Estimated by a model fitted to DFT

We ran ML-estimated r2SCAN+rVV10 on YGe(001) (Cmcm) deposited on Lu(10-11) (P6_3/mmc) and found that its work per unit area to separate the interface into two free surfaces is 2.1 J/m².
When I4/m Nb5Te4(110) on P63/m Si3N4(10-10) is calculated with ML-estimated r2SCAN+rVV10 (remark: this method failed a lab check: work of separation), the work per unit area to separate the interface into two free surfaces is 1.1 J/m².
When Ra(100) (Im-3m) deposited on MgAl2O4(100) (Fd-3m) is calculated with ML-estimated r2SCAN+rVV10 (remark: this method failed a lab check: work of separation), the work per unit area to separate the interface into two free surfaces is 1.5 J/m².
We ran ML-estimated r2SCAN+rVV10 on Ni(111) (Fm-3m) deposited on SrAgP(0001) (P6_3/mmc) (remark: this method failed a lab check: work of separation) and found that its work per unit area to separate the interface into two free surfaces is 2.3 J/m².
When BaCu2O2(001) (I4_1/amd) deposited on Ba2OTe(001) (P4/nmm) is calculated with ML-estimated r2SCAN+rVV10, the work per unit area to separate the interface into two free surfaces is 0.8 J/m².
When YIr2(111) (Fd-3m) deposited on BN(0001) (P6_3/mmc) is calculated with ML-estimated r2SCAN+rVV10 (remark: this method failed a lab check: work of separation), the work per unit area to separate the interface into two free surfaces is 0.9 J/m².
When the Cd(0001)/Mo2C(111) interface is calculated with ML-estimated r2SCAN+rVV10 (remark: this method has passed no lab check, and failed one on pairs that react), the reversible work per unit area to separate the interface into two free surfaces is 2.2 J/m².
We ran ML-estimated r2SCAN+rVV10 on the Ir(001)/rock salt-type TaN(110) interface (remark: this method has passed no lab check, and failed one on pairs that react) and found that its reversible work per unit area to separate the interface into two free surfaces is 4.8 J/m².
When Bi4Se3(0001) (R-3m) deposited on Zr(10-11) (P6_3/mmc) is calculated with ML-estimated r2SCAN+rVV10, the work per unit area to separate the interface into two free surfaces is 3.1 J/m².
When P2/c ScTaO4(110) on Pm-3m UO3(110) is calculated with ML-estimated r2SCAN+rVV10, the work per unit area to separate the interface into two free surfaces is 1.2 J/m².
When Y3Ge5(001) (Fdd2) deposited on BaZnOS(010) (Cmcm) is calculated with ML-estimated r2SCAN+rVV10 (remark: this method failed a lab check: work of separation), the work per unit area to separate the interface into two free surfaces is 0.6 J/m².
When Fm-3m LaSb(100) on I23 Bi12GeO20(100) is calculated with ML-estimated r2SCAN+rVV10 (remark: this method failed a lab check: work of separation), the work per unit area to separate the interface into two free surfaces is 1.2 J/m².
When Fm-3m Pt(111) on Pm-3m UO3(100) is calculated with ML-estimated r2SCAN+rVV10 (remark: this method failed a lab check: work of separation), the work per unit area to separate the interface into two free surfaces is 1 J/m².
When LaRu2(100) (Fd-3m) deposited on SrBi2Ta2O9(100) (Cmc2_1) is calculated with ML-estimated r2SCAN+rVV10 (remark: this method failed a lab check: work of separation), the work per unit area to separate the interface into two free surfaces is 2.7 J/m².
When W(100) (Im-3m) deposited on ThNiSn(110) (F-43m) is calculated with ML-estimated r2SCAN+rVV10 (remark: this method failed a lab check: work of separation), the work per unit area to separate the interface into two free surfaces is 3.7 J/m².
We ran ML-estimated r2SCAN+rVV10 on TbZn(110) (Pm-3m) deposited on Ge(111) (Fd-3m) (remark: this method failed a lab check: work of separation) and found that its work per unit area to separate the interface into two free surfaces is 2.2 J/m².
We ran ML-estimated r2SCAN+rVV10 on NbAs2(20-1) (C2/m) deposited on Gd2BiO2(001) (I4/mmm) and found that its work per unit area to separate the interface into two free surfaces is 2.7 J/m².
We ran ML-estimated r2SCAN+rVV10 on Pm-3m LaPd3(111) on Fddd TiGe2(010) and found that its work per unit area to separate the interface into two free surfaces is 2.3 J/m².
When MoTe2(0001) (P6_3/mmc) deposited on Sr3P2O8(0001) (R-3m) is calculated with ML-estimated r2SCAN+rVV10, the work per unit area to separate the interface into two free surfaces is 0.3 J/m².
When TaNi2(110) (I4/mmm) deposited on CaI2(0001) (P-3m1) is calculated with ML-estimated r2SCAN+rVV10 (remark: this method failed a lab check: work of separation), the work per unit area to separate the interface into two free surfaces is 0.4 J/m².
We ran ML-estimated r2SCAN+rVV10 on the Ce(001)/rutile-type GeO2(100) interface (remark: this method failed a lab check: a work of adhesion's change between two substrates) and found that its reversible work per unit area to separate the interface into two free surfaces is 4.2 J/m².
When Pd3S(001) (Cmcm) deposited on Cr5B3(001) (I4/mcm) is calculated with ML-estimated r2SCAN+rVV10, the work per unit area to separate the interface into two free surfaces is 4.1 J/m².
When P-3m1 PtSe2(0001) on P-3m1 CaO2H2(0001) is calculated with ML-estimated r2SCAN+rVV10 (remark: this method failed a lab check: work of separation), the work per unit area to separate the interface into two free surfaces is 0.3 J/m².
When TlInS2(0001) (P6_3/mmc) deposited on Sc2Si2O7(110) (C2/m) is calculated with ML-estimated r2SCAN+rVV10, the work per unit area to separate the interface into two free surfaces is 0.2 J/m².
When Ba3MgNb2O9(11-20) (P-3m1) deposited on Bi2MgO6(110) (P4_2/mnm) is calculated with ML-estimated r2SCAN+rVV10, the work per unit area to separate the interface into two free surfaces is 1.8 J/m².
When Rh(111) (Fm-3m) deposited on SeO2(100) (P4_2/mbc) is calculated with ML-estimated r2SCAN+rVV10 (remark: this method failed a lab check: work of separation), the work per unit area to separate the interface into two free surfaces is 0.9 J/m².
We ran ML-estimated r2SCAN+rVV10 on TmTl(111) (Pm-3m) deposited on ErSb(100) (Fm-3m) and found that its work per unit area to separate the interface into two free surfaces is 1.5 J/m².
When P63/mmc LiNbO2(0001) on P-3m1 Er2O2Se(0001) is calculated with ML-estimated r2SCAN+rVV10, the work per unit area to separate the interface into two free surfaces is 0.9 J/m².
We ran ML-estimated r2SCAN+rVV10 on SrMg2As2(0001) (P-3m1) deposited on YI3(0001) (R-3) and found that its work per unit area to separate the interface into two free surfaces is 0.3 J/m².
We ran ML-estimated r2SCAN+rVV10 on the K(110)/CdF2(111) interface (remark: this method failed a lab check: a work of adhesion's change between two substrates) and found that its reversible work per unit area to separate the interface into two free surfaces is 1.6 J/m².
We ran ML-estimated r2SCAN+rVV10 on Y5Si3(0001) (P6_3/mcm) deposited on Al(111) (Fm-3m) and found that its work per unit area to separate the interface into two free surfaces is 2 J/m².
When Ac(111) (Fm-3m) deposited on SmRh(110) (Pm-3m) is calculated with ML-estimated r2SCAN+rVV10, the work per unit area to separate the interface into two free surfaces is 2.2 J/m².